At the ML-PBEsol level, Al2LiHf4S11Cl (P21/m) shows a bulk modulus of 29.4 GPa.